SrC3 [P-1, #2]; ML-DFT-r2SCAN; elastic tensor component C33 99 GPa
C18H18FNO [P-1, #2]; ML-r2SCAN shifted to the HSE06 gap; photovoltaic efficiency limit of a 0.5 μm film from direct optical transitions 0.1 %